According to ML-DFT (r2SCAN), SnVNb (I4/mmm, tetragonal) has a shear modulus of 55 GPa.
According to ML-DFT (r2SCAN), Hf3MgB8 (P6/mmm, hexagonal) has a shear modulus of 208 GPa.
According to ML-DFT (r2SCAN), Ba3SrTi4O12 (I4mm) has a shear modulus of 80 GPa.
According to ML-DFT (r2SCAN), N4AlCa (P4/mcc, tetragonal) has a shear modulus of 45.1 GPa.
According to ML-r²SCAN+rVV10, TlSc3N2 (P63/mmc) has a shear modulus of 93 GPa.
According to ML-DFT (r2SCAN), Co2YSi3 (P-3m1, trigonal) has a shear modulus of 82 GPa.
According to ML-DFT (r2SCAN), W2Mg3Ca3O12 (Ia-3d, cubic) has a shear modulus of 64 GPa.
According to ML-DFT (r2SCAN), HfLaSbO6 (P312, trigonal) has a shear modulus of 57 GPa.